# Learned estimates of DFT results for materials that may not exist (not simulated directly)

ML-HSE06 predicts that MgSb3O6 (R3, No. 146) has an estimated VBM–CBM gap of 1.73 eV.
ML-HSE06 predicts that Zn6Sb2Te4Pd2Se (Pmm2, No. 25) has an estimated VBM–CBM gap of 0.06 eV.
ML-HSE06 predicts that Bi2ZrS5 (Cmcm, No. 63) has an estimated VBM–CBM gap of 1.61 eV.
ML-HSE06 predicts that Ba8Sr6Ca3Sb8O5 (I-4, No. 82) has an estimated VBM–CBM gap of 1.39 eV.
ML-HSE06 predicts that Zr2Fe2SiTc (Amm2, No. 38) has an estimated VBM–CBM gap of 0.00 eV.
ML-HSE06 predicts that KGaCr2O8 (P-3m1) has an estimated VBM–CBM gap of 3.83 eV.
ML-HSE06 gives Ba3PaF10 (R-3, No. 148) an estimated VBM–CBM gap of 3.22 eV.
ML-HSE06 gives Pr4B4O11F2 (C2/c, No. 15) (remark: 4f levels left out) an estimated VBM–CBM gap of 6.90 eV.
ML-HSE06 predicts that LiBaCuSnS4 (I-4, No. 82) has an estimated VBM–CBM gap of 2.42 eV.
ML-HSE06 predicts that Na2CaSiO4 (I-4, No. 82) has an estimated VBM–CBM gap of 5.52 eV.
ML-HSE06 gives ordered Cs2Li1.5Rb0.5SeO (P-4m2, No. 115) an estimated VBM–CBM gap of 2.90 eV.
ML-HSE06 predicts that NdZnAsO (P4/nmm, No. 129) (remark: 4f levels left out) has an estimated VBM–CBM gap of 1.57 eV.
ML-HSE06 gives BaCdHfTe4 (Ama2, No. 40) an estimated VBM–CBM gap of 2.02 eV.
ML-HSE06 predicts that C12H16N2 (P2_1/c, No. 14) has an estimated VBM–CBM gap of 4.27 eV.
ML-HSE06 predicts that Cs3Ca2PaS6 (P21) has an estimated VBM–CBM gap of 3.29 eV.
ML-PBE0 gives LiAg7Au8F32 (I422, No. 97) an estimated VBM–CBM gap of 3.80 eV.
ML-HSE06 gives ordered AgZn0.9375Cd0.0625F3 (I4/mmm, No. 139) an estimated VBM–CBM gap of 3.18 eV.
ML-HSE06 predicts that LaNbO4 (Cmcm, No. 63) has an estimated VBM–CBM gap of 4.33 eV.
ML-HSE06 predicts that C20H14ClNO4 (P-1) has an estimated VBM–CBM gap of 3.09 eV.
ML-HSE06 predicts that Sr2Zn2NiTe2O11 (Cmm2, No. 35) has an estimated VBM–CBM gap of 3.18 eV.
ML-HSE06 predicts that PdFeGeO6 (P4_2nm, No. 102) has an estimated VBM–CBM gap of 0.64 eV.
ML-HSE06 gives Li2Cu(CO3)2 (P21/c) an estimated VBM–CBM gap of 3.96 eV.
ML-HSE06 with spin-orbit coupling gives Ba3P2PtAu4 (P4/nmm, No. 129) an estimated VBM–CBM gap of 0.00 eV.
ML-HSE06 predicts that CrVMoO6 (P-31c, No. 163) has an estimated VBM–CBM gap of 1.19 eV.
ML-HSE06 predicts that HfTi5C6 (C2/m) has an estimated VBM–CBM gap of 0.00 eV.
ML-HSE06 predicts that Zn2Be3Te5 (P2_1, No. 4) has an estimated VBM–CBM gap of 2.83 eV.
ML-HSE06 predicts that CsAlTiO4 (F-43m) has an estimated VBM–CBM gap of 6.08 eV.
ML-HSE06 predicts that HfPu2PN5 (I4/mcm, No. 140) has an estimated VBM–CBM gap of 0.80 eV.
ML-HSE06 gives Pt2Ti3 (P-4c2, No. 116) an estimated VBM–CBM gap of 0.00 eV.
ML-HSE06 predicts that C6H12MnN8O4 (P-1) has an estimated VBM–CBM gap of 3.03 eV.
ML-G0W0 with spin-orbit coupling predicts that Sc2Sn2Te5 (P-3m1, No. 164) has an estimated VBM–CBM gap of 0.66 eV.
ML-HSE06 gives Sr2TiO4 (P-3m1, No. 164) an estimated VBM–CBM gap of 5.27 eV.